Surrogate-model predictions

ML-predicted r2SCAN+rVV10 predicts that Pm-3m CoAl(111) on Fm-3m Rh(111) has a work of separation of 4.68 J/m².